Provenance: each value below was estimated by a machine-learned model emulating the named method, and none was calculated or measured. Some random noise has been added.

If ML-predicted HSE06 is used for one F atom in an interstitial position adjacent to a single Nb atom replacing Si in SiGe (F-43m), the resulting neutral complex binding energy is 2.1 eV.
According to ML-predicted HSE06, the neutral binding energy (referenced to the two isolated neutral defects, positive if pairing is favoured) for the 1NN complex of interstitial Ru with Pd on the Ge sublattice in SiGe equals about 1.5 eV.
The ML-predicted r2SCAN data give the dopant segregation energy for the Ta_i defect at the MgPd/Si(111) interface (remark: an idealized interface) as about -1.51 eV.
The short answer is that the ML-predicted HSE06 binding energy (energy released when two neutral defects form a neutral pair) for the 1NN complex of one Sb atom in place of a host O atom with interstitial Na in SnO2 is 0.4 eV.
The ML-predicted HSE06 result for the defect binding energy (pair and separate parts all uncharged, positive means bound) of Te on the O sublattice directly beside Ta at a site normally held by In in crystalline InGaZnO4, with Ga and Zn ordered in rows is -0.6 eV.
Here the pairing energy (isolated neutral defects minus neutral pair, positive if bound) for a defect pair in GaN (P63mc) with Pt at a site normally held by Ga next to a single Au interstitial is given by ML-predicted HSE06 as 2.7 eV.
For a pair of adjacent defects in Si3N4 (P63/m) comprising a single Sb atom replacing N and Ba substituting for Si, the ML-predicted HSE06 binding energy (drop in energy from two distant neutral defects to one neutral pair) is 5.4 eV.
Here the pairwise binding energy for a single Mo interstitial directly beside Ge on the Ga sublattice in wurtzite GaN (remark: all defects neutral) is given by ML-predicted HSE06 as 0.5 eV.
This section concerns the vacancy-dopant cluster In2AlV in Si, whose total binding energy (fully separated minus clustered, neutral charge states throughout) in ML-predicted HSE06 is about 4.67 eV.
The entry for the first-neighbour pair formed by one Ta atom in an interstitial position and one Mo atom in an interstitial position in zircon, ZrSiO4 records the ML-predicted HSE06 neutral-pair binding energy (positive when the pair is more stable than its separate neutral parts) as about 1.3 eV.
The relaxed work of separation (cost per unit area of detaching the film, with the impurity on the more favourable face) for an overlayer of Ru(0001) on C-ended W2C(110) (ζ-Fe2N structure) with C at 7.5 atoms per nm² at the buried interface (remark: not checked against measurements), according to ML-predicted r2SCAN, is 2.9 J/m².
With the ML-predicted HSE06 functional, the pair stabilization energy (energy saved by combining two neutral defects into a neutral complex) for a vacancy on the Hf sublattice and Be at a site normally held by Si on neighbouring sites in HfSiO4 (I41/amd) works out to about -0.36 eV.
We report the ML-predicted HSE06 neutral-state binding energy for CeO2 (Fm-3m) with Cr substituting for Ce sitting right next to one Se atom in place of a host O atom as 2.52 eV.
The relaxed work of separation (cost per unit area of detaching the film, with the impurity on the more favourable face) for a layer of Bi(0001) on a substrate of Ta-ended TaB2(0001) (aluminium diboride structure) with H impurities at 4.8e14 cm⁻² sandwiched between them (remark: this method has passed no lab check, and failed one on pairs that react), according to ML-predicted r2SCAN+rVV10, is about 1.35 J/m2.
If you need the relaxed work of adhesion for the Fe(110)/PdCoO2(01-12) (delafossite structure) stack with C impurities at 1.3e15 cm⁻² between the layers (remark: this method has passed no lab check, and failed one on pairs that react), ML-predicted r2SCAN+rVV10 gives 2.0 J/m².
This section concerns an interface between Er and Si(001) containing substitutional P on the Si site (remark: an idealized interface), whose interfacial segregation energy (energy at the preferred interface site, taking the semiconductor interior as zero) in ML-predicted r2SCAN is -1.75 eV.
